Estimates for ideal, clean interfaces

CaCd₂Sb₂(0001) (P-3m1)/ZrO₂(111) (Fm-3m) by estimated r²SCAN+rVV10 → interfacial work of separation 0.51 J m-2
Pm-3n V3Ge(100) on P63/mmc PtSn(10-11) by estimated r²SCAN+rVV10 → interfacial work of separation 3.37 J m-2
P3112 V6C5(0001) on Pm-3m LaPd3(111) by estimated r²SCAN+rVV10 → interfacial work of separation 3.28 J m-2
PtSn(10-10) (P6₃/mmc)/PdTe(10-10) (P6₃/mmc) by estimated r²SCAN+rVV10 → interfacial work of separation 1.85 J m-2
MoSi₂(101) (I4/mmm)/LaAlO₃(11-20) (R-3c) by estimated r²SCAN+rVV10 (remark: this method failed a lab check: work of separation) → interfacial work of separation 1.48 J m-2
PtIn₂(111) (Fm-3m)/Cr₂AlC(0001) (P6₃/mmc) by estimated r²SCAN+rVV10 → interfacial work of separation 2.87 J m-2
ZrS(001) (P4/nmm)/GaAs(100) (F-43m) by estimated r²SCAN+rVV10 (remark: this method failed a lab check: work of separation) → interfacial work of separation 0.41 J m-2
Pt(001)/YSi(111) stack by estimated r²SCAN+rVV10 (remark: this method has passed no lab check, and failed one on pairs that react) → interfacial work of separation 4.39 J m-2
Ni(001)/SrHfO₃(001) stack by estimated r²SCAN+rVV10 (remark: this method failed a lab check: a work of adhesion's change between two substrates) → interfacial work of separation 1.78 J m-2
NbGa₃(001) (I4/mmm)/InAs(100) (F-43m) by estimated r²SCAN+rVV10 (remark: this method failed a lab check: work of separation) → interfacial work of separation 2.13 J m-2
Mo(110) (Im-3m)/In₂Ge₂O₇(010) (C2/m) by estimated r²SCAN+rVV10 (remark: this method failed a lab check: work of separation) → interfacial work of separation 2.33 J m-2
ScB₁₂(110) (Fm-3m)/Pd₂B(101) (Pnnm) by estimated r²SCAN+rVV10 → interfacial work of separation 3.21 J m-2
NbO(110) (Pm-3m)/SrZrN₂(10-14) (R-3m) by estimated r²SCAN+rVV10 (remark: this method failed a lab check: work of separation) → interfacial work of separation 1.48 J m-2
Pb(001) on SrHfO3(001) (orthorhombic perovskite structure) by estimated r²SCAN+rVV10 (remark: this method failed a lab check: a work of adhesion's change between two substrates) → interfacial work of separation 0.55 J m-2
NiSi(001) (Pnma)/V₃Si(100) (Pm-3n) by estimated r²SCAN+rVV10 → interfacial work of separation 3.88 J m-2
Pm-3m ErMg(100) on F-43m AlSb(100) by estimated r²SCAN+rVV10 (remark: this method failed a lab check: work of separation) → interfacial work of separation 2.43 J m-2
Pm-3m NbRh3(100) on Pm-3m TiTc(100) by estimated r²SCAN+rVV10 → interfacial work of separation 4.97 J m-2
ZnS(100) (F-43m)/Na₂HgO₂(001) (I4/mmm) by estimated r²SCAN+rVV10 → interfacial work of separation 0.7 J m-2
Ti(10-11) (P6₃/mmc)/CuAu₃(111) (Pm-3m) by estimated r²SCAN+rVV10 → interfacial work of separation 3.94 J m-2
I4/mmm Gd2BiO2(001) on P21/c Pd7Se2(001) by estimated r²SCAN+rVV10 → interfacial work of separation 3.34 J m-2
Po(100) (Pm-3m)/Hf₂Ge(211) (I4/mcm) by estimated r²SCAN+rVV10 → interfacial work of separation 1.75 J m-2
AlN(10-10) (P6₃mc)/BeS(100) (F-43m) by estimated r²SCAN+rVV10 → interfacial work of separation 1.96 J m-2
Mo₅Si₃(100) (I4/mcm)/Tb(0001) (P6₃/mmc) by estimated r²SCAN+rVV10 → interfacial work of separation 3.65 J m-2
YPtSb(110) (F-43m)/K₂PtCl₆(100) (Fm-3m) by estimated r²SCAN+rVV10 → interfacial work of separation 0.99 J m-2